Estimates from a network trained on simulations.

We ran ML-r2SCAN with HSE06 band edges on Na(Sr) in orthorhombic SrAg₂SiS₄ (#23) (under the most favorable growth conditions for the defect) (remark: further charges may be stable) and found that its formation energy (E_F = E_g/2) is -0.96 eV.

We ran ML-r2SCAN+rVV10 with HSE06 band edges on Mg on Ge's site in GeTe (R3m) (in the growth that favours it most) (remark: further charges may be stable) and found that its formation energy (E_F = E_g/2) is 0.36 eV.

We ran an ML model of the study of a defect (r2SCAN+rVV10, against HSE06's band edges, with one trapped carrier's self-interaction removed) on Al(Sn) in monoclinic MgZn₂SnPN₅ (#4) (remark: further charges may be stable) and found that its E_f(defect) at E_F = (E_V + E_C)/2 for the most favorable chemical potentials is 0.45 eV.

When Ni(Sb) in tetragonal KMgSb (#129) (under the most favorable growth conditions for the defect) is calculated with ML-r2SCAN with HSE06 band edges (remark: further charges may be stable), the formation energy (E_F = E_g/2) is 1.85 eV.

When v(Ba) in orthorhombic BaSrO₂ (#63) (under the most favorable growth conditions for the defect) is calculated with ML-r2SCAN with HSE06 band edges (remark: further charges may be stable), the formation energy (E_F = E_g/2) is 0.39 eV.

We ran ML-r2SCAN with HSE06 band edges on Y(Hf) in orthorhombic HfSnO₄ (#65) (under the most favorable growth conditions for the defect) (remark: further charges may be stable) and found that its formation energy (E_F = E_g/2) is 1.11 eV.

When Hᵢ in orthorhombic SrCa(CO₃)₂ (#26) (under the most favorable growth conditions for the defect) is calculated with ML-r2SCAN with HSE06 band edges (remark: further charges may be stable), the formation energy (E_F = E_g/2) is 1.88 eV.

When Li(Zn) in rhombohedral zinc metatitanate (ZnTiO₃) (#148) is calculated with an ML model of the study of a defect (r2SCAN, against HSE06's band edges) (remark: further charges may be stable), the E_f(defect) at E_F = (E_V + E_C)/2 for the most favorable chemical potentials is 0.20 eV.

When C(P) in orthorhombic Al₃AsP₂ (#36) is calculated with an ML model of the study of a defect (r2SCAN+rVV10, against HSE06's band edges, with one trapped carrier's self-interaction removed) (remark: further charges may be stable), the E_f(defect) at E_F = (E_V + E_C)/2 for the most favorable chemical potentials is 1.00 eV.

We ran ML-r2SCAN with HSE06 band edges on interstitial H in BaTiO3 (C2221) (in the growth that favours it most) (remark: further charges may be stable) and found that its formation energy (E_F = E_g/2) is 0.07 eV.

When Mg on P's site in Na4CdP2 (I212121) (in the growth that favours it most) is calculated with ML-r2SCAN+rVV10 with HSE06 band edges (remark: further charges may be stable), the formation energy (E_F = E_g/2) is 2.05 eV.

When Zn(Cu) in rhombohedral AgCu₃O₂ (#166) (under the most favorable growth conditions for the defect) is calculated with ML-r2SCAN with HSE06 band edges (remark: further charges may be stable), the formation energy (E_F = E_g/2) is 1.53 eV.